# Estimates from a network trained on simulations for possibly hypothetical materials

According to ML-DFT (r2SCAN), Y$_2$GaAg$_3$Sb$_{18}$Au$_{22}$ (space group C2/m) has a K$_0$ of 86 GPa. According to ML-r²SCAN+rVV10, amorphous Ge12Hf49Se39 (remark: a learned potential made the glass) has an energy of formation of -1.00 eV per atom. At the ML-DFT (r2SCAN) level, amorphous Si–Se–S (15 at.% Si, 58 at.% Se and 27 at.% S) (remark: a learned potential made the glass) shows a static relative permittivity of 5.91. At the ML-r²SCAN+rVV10 level, SnP$_2$Se$_6$ (space group Cc) shows a shear modulus of 12.8 GPa.